Output of a DFT surrogate:

[ML-r2SCAN] calcium titanium oxide Ca2TiO4 (space group Pbam), at a temperature of 300 K: lattice thermal conductivity κ_pure of isotopically pure material = 5 W/m-K
[ML-r2SCAN+rVV10] F-43m HoNiSb(110) on Ia-3 Gd2O3(110) (remark: this method failed a lab check): ideal work of separation (W_sep) = 1.4 J m⁻²
[ML-r2SCAN] calcium niobium iron boride Ca2Nb9Fe7B20 (space group P4mm): ΔH_f = -0.6 eV per atom
[ML-r2SCAN+rVV10 with HSE06 band edges] monolayer HfS2 on NbSe2 (remark: this method failed a lab check): E_c − E_F at the interface = 0.8 eV
[ML-HSE06 + spin-orbit coupling] Ga0.625Al0.375Sb/Ga0.0625In0.9375As interface, (110) orientation, at the in-plane lattice constant of InAs (remark: this method failed a lab check): ΔE_v (Al0.375Ga0.625Sb relative to In0.9375Ga0.0625As) = 0.5 eV
[ML-r2SCAN+rVV10] C4H8MgN2O8S (space group P-1): estimated electronic band gap = 3.6 eV
[ML-r2SCAN with HSE06's shift] amorphous Sb44Si34Ba12Zr10 oxide (remark: a learned potential made the glass; this method failed a lab check): estimated optical gap E_opt from Tauc extrapolation = 4.1 eV
[ML-r2SCAN+rVV10] CsAcGeS4 (space group P1): average electron effective mass = 1.4 mₑ